This document contains no calculations or measurements, only machine-learned estimates of what each named method would give. Some random noise has been added.

For reference, the estimated HSE06 complex binding energy (neutral pair from neutral constituents, positive = bound) for the Sn–Ni complex (Sn(Al)–Ni(i)) in corundum (Al2O3) is 0.1 eV.
In this work, the neutral-pair binding energy (positive when the pair is more stable than its separate neutral parts) for the nearest-neighbour configuration of an adsorbed Ru atom and an adsorbed Ni atom in single-layer MoTe$_2$ at the estimated HSE06 level is about 0.6 eV.
Based on estimated HSE06, the binding energy (positive if they attract) (between neutral defects) for a Zn–Nb defect pair (Zn_Si–Nb_i) in zircon-type ZrSiO4 is estimated at about 7.97 eV.
The value we adopt for the estimated HSE06 binding energy (positive if they attract) (between neutral defects) of the silicon–fluorine complex (Si<sub>S</sub>–F<sub>i</sub>) in zinc-blende SZn is 2.3 eV.
Here the binding energy of the complex for neutral defects (positive = bound) for Te on As's site next to interstitial Na in zinc-blende GaAs (F-43m) is given by estimated HSE06 as 0.22 eV.
The short answer is that the estimated HSE06 binding energy (positive if they attract) (between neutral defects) for a vacancy of In next to Hf on Zn's site in InGaZnO4 (P2/m, an ordered alloy) is about 4.1 eV.
